Machine-learning estimates, not calculations

With surrogate r²SCAN+rVV10, we obtain for a fcc Pb(111)/cubic CaSe(100) junction (remark: this method failed a lab check: work of separation) a work of separation per unit area of 0.4 J/m^2.
Calculations on a tetragonal Fe2B(211)/hexagonal Tc(0001) junction with surrogate r²SCAN+rVV10 yield a work of separation per unit area of 5.1 J/m^2.
With surrogate r²SCAN+rVV10, we obtain for a cubic Pd3Sn(100)/orthorhombic Bi2TeO5(100) junction (remark: this method failed a lab check: work of separation) a work of separation per unit area of 1.1 J/m^2.
With surrogate r²SCAN+rVV10, we obtain for a tetragonal Pr2O2Te(101)/rhombohedral CuInO2(01-12) junction a work of separation per unit area of 1 J/m^2.
With surrogate r²SCAN+rVV10, we obtain for a monoclinic TaAs2(20-1)/cubic Rb2O(111) junction (remark: this method failed a lab check: work of separation) a work of separation per unit area of 0.6 J/m^2.
Calculations on a monoclinic CuAl(001)/fcc Ni(111) junction with surrogate r²SCAN+rVV10 yield a work of separation per unit area of 3.8 J/m^2.
With surrogate r²SCAN+rVV10, we obtain for a bcc Nb(111)/hexagonal Ho(0001) junction a work of separation per unit area of 3.4 J/m^2.
Calculations on a monoclinic NbSb2(10-1)/rhombohedral LaAlO3(0001) junction with surrogate r²SCAN+rVV10 (remark: this method failed a lab check: work of separation) yield a work of separation per unit area of 0.6 J/m^2.
With surrogate r²SCAN+rVV10, we obtain for Pm-3m BaSnO3(100) on Fd-3m CoCr2O4(100) a work of separation per unit area of 2.1 J/m^2.
Calculations on a hexagonal Hf5Ge3(10-10)/MAX-phase Ti2AlN(0001) junction with surrogate r²SCAN+rVV10 yield a work of separation per unit area of 4.4 J/m^2.
With surrogate r²SCAN+rVV10, we obtain for CuZn(110) in contact with Hf-ended SrHfO3(010) (remark: this method failed a lab check: a work of adhesion's change between two substrates) an interface separation energy of 1.1 J/m^2.
With surrogate r²SCAN+rVV10, we obtain for a cubic NaBr(100)/orthorhombic SrSnO3(010) junction a work of separation per unit area of 1.1 J/m^2.